# Surrogate-model predictions for possibly hypothetical materials

Calculations on a Zr3Ga gate on ZrO2 with ML-DFT-r2SCAN (remark: a learned potential made the glass) yield a work of adhesion Wad for rigid separation of 3.79 J/m2.
With ML-DFT-r2SCAN, we obtain for a largely disordered AgOs gate on HfO2 (remark: a learned potential made the glass) a work of adhesion Wad for rigid separation of 1.05 J/m2.
With ML-DFT-r2SCAN, we obtain for NiSb on amorphous SiO2 (remark: a learned potential made the glass) a work of adhesion Wad for rigid separation of 0.04 J/m2.
Calculations on a crystalline V3CoN4 gate on HfSiO4 with ML-DFT-r2SCAN (remark: a learned potential made the glass) yield a work of adhesion Wad for rigid separation of 0.94 J/m2.
With ML-DFT-r2SCAN, we obtain for a CoZn gate on HfO2 (remark: a learned potential made the glass) a work of adhesion Wad for rigid separation of 1.03 J/m2.
With ML-DFT-r2SCAN, we obtain for a Si3Mn gate on SiO2 (remark: a learned potential made the glass) a work of adhesion Wad for rigid separation of 0.48 J/m2.
Calculations on crystalline NbAl on amorphous ZrO2 with ML-DFT-r2SCAN (remark: a learned potential made the glass) yield a work of adhesion Wad for rigid separation of 2.82 J/m2.
With ML-DFT-r2SCAN, we obtain for a crystalline TaTiC2 gate on Al2O3 (remark: a learned potential made the glass) a work of adhesion Wad for rigid separation of 1.22 J/m2.
With ML-DFT-r2SCAN, we obtain for crystalline VN on amorphous HfO2 (remark: a learned potential made the glass) a work of adhesion Wad for rigid separation of 1.80 J/m2.
Calculations on a MgSc gate on SiO2 with ML-DFT-r2SCAN (remark: a learned potential made the glass) yield a work of adhesion Wad for rigid separation of 1.87 J/m2.
Calculations on a Ti3Ba gate on Al2O3 with ML-DFT-r2SCAN (remark: a learned potential made the glass) yield a work of adhesion Wad for rigid separation of 2.24 J/m2.
With ML-DFT-r2SCAN, we obtain for a Mg gate on SiO2 (remark: a learned potential made the glass) a work of adhesion Wad for rigid separation of 1.09 J/m2.
With ML-DFT-r2SCAN, we obtain for a Lu3Ca gate on SiO2 (remark: a learned potential made the glass) a work of adhesion Wad for rigid separation of 3.36 J/m2.
With ML-DFT-r2SCAN, we obtain for a crystalline TiAg gate on HfO2, interfacial oxygen 7 nm⁻² (remark: a learned potential made the glass) a work of adhesion Wad for rigid separation of 3.77 J/m2.
Calculations on a CaSb gate on HfO2 with ML-DFT-r2SCAN (remark: a learned potential made the glass) yield a work of adhesion Wad for rigid separation of 2.05 J/m2.
Calculations on a crystalline W3HfC4 gate on HfO2 with ML-DFT-r2SCAN (remark: a learned potential made the glass) yield a work of adhesion Wad for rigid separation of 1.98 J/m2.
Calculations on a largely disordered Al gate on ZrO2 with ML-DFT-r2SCAN (remark: a learned potential made the glass) yield a work of adhesion Wad for rigid separation of 2.26 J/m2.
Calculations on largely disordered CdTc on amorphous ZrO2 with ML-DFT-r2SCAN (remark: a learned potential made the glass) yield a work of adhesion Wad for rigid separation of 1.26 J/m2.
Calculations on a Ti3Fe gate on ZrO2, interfacial oxygen 4.5 nm⁻² with ML-DFT-r2SCAN (remark: a learned potential made the glass) yield a work of adhesion Wad for rigid separation of 4.10 J/m2.
Calculations on a largely disordered HfCa gate on ZrO2, interfacial oxygen 2 nm⁻² with ML-DFT-r2SCAN (remark: a learned potential made the glass) yield a work of adhesion Wad for rigid separation of 4.54 J/m2.
Calculations on a RuSc gate on Al2O3, interfacial oxygen 2 nm⁻² with ML-DFT-r2SCAN (remark: a learned potential made the glass) yield a work of adhesion Wad for rigid separation of 3.52 J/m2.
With ML-DFT-r2SCAN, we obtain for crystalline MoScPt2 on amorphous ZrO2 with 4.5 O/nm² between them (remark: a learned potential made the glass) a work of adhesion Wad for rigid separation of 4.02 J/m2.
With ML-DFT-r2SCAN, we obtain for a Tc3Ni gate on Al2O3, interfacial oxygen 7 nm⁻² (remark: a learned potential made the glass) a work of adhesion Wad for rigid separation of 1.88 J/m2.
With ML-DFT-r2SCAN, we obtain for crystalline Cr3Si on amorphous Al2O3 (remark: a learned potential made the glass) a work of adhesion Wad for rigid separation of 2.10 J/m2.
With ML-DFT-r2SCAN, we obtain for crystalline Cu3TiN4 on amorphous Al2O3 with 7 O/nm² between them (remark: a learned potential made the glass) a work of adhesion Wad for rigid separation of 2.48 J/m2.
With ML-DFT-r2SCAN, we obtain for a crystalline Hf3NC4 gate on HfO2 (remark: a learned potential made the glass) a work of adhesion Wad for rigid separation of 2.19 J/m2.
Calculations on a crystalline HfTaC2 gate on ZrO2 with ML-DFT-r2SCAN (remark: a learned potential made the glass) yield a work of adhesion Wad for rigid separation of 2.17 J/m2.
With ML-DFT-r2SCAN, we obtain for largely disordered Ca3Ni on amorphous HfO2 with 2 O/nm² between them (remark: a learned potential made the glass) a work of adhesion Wad for rigid separation of 3.19 J/m2.
Calculations on crystalline Mo3VC4 on amorphous SiO2 with ML-DFT-r2SCAN (remark: a learned potential made the glass) yield a work of adhesion Wad for rigid separation of 0.44 J/m2.
With ML-DFT-r2SCAN, we obtain for crystalline Hf3YN4 on amorphous SiO2 (remark: a learned potential made the glass) a work of adhesion Wad for rigid separation of 1.13 J/m2.
With ML-DFT-r2SCAN, we obtain for a largely disordered Sc3Si gate on Al2O3, interfacial oxygen 4.5 nm⁻² (remark: a learned potential made the glass) a work of adhesion Wad for rigid separation of 3.54 J/m2.
Calculations on a crystalline Al3TaC4 gate on HfO2 with ML-DFT-r2SCAN (remark: a learned potential made the glass) yield a work of adhesion Wad for rigid separation of 2.98 J/m2.